ML-r²SCAN+rVV10 predicts that (HfO2)0.693(In2O3)0.307 glass (remark: a learned potential made the glass) has a density (d) of 8.28 g/cc.
ML-r²SCAN+rVV10 predicts that the (01-1) surface plane of C12As4N12ClF31 (space group P1) has an E_surf of 0.10 J m⁻².
ML-r²SCAN+rVV10 with HSE06 band edges gives Ni2Si(100) [Pnma] deposited on Cu2SiS3(010) [Cc] (remark: this method failed a lab check) an n-type Schottky barrier of 1.64 eV.
ML-r²SCAN+rVV10 with HSE06 band edges predicts that Co on Ga's site in Ga7AlSb8 (space group F-43m) (in the growth that favours it most) (remark: further charges may be stable) has a defect formation energy E^f for a mid-gap Fermi level of 1.34 eV.